Estimated by a model fitted to DFT

[ML-estimated HSE06] wurtzite ZnO [P63mc], nearest-neighbour configuration of the O_Zn substitutional defect and one Li atom in an interstitial position (remark: shallow levels aren't counted): transition level above valence band (+3/+2) = 0.22 eV
[surrogate HSE06] monoclinic ZrO2 [P21/c], one H atom in an interstitial position and the Cu_Zr substitutional defect side by side (remark: shallow levels aren't counted): ε(-2/-4) − E_V = 4.81 eV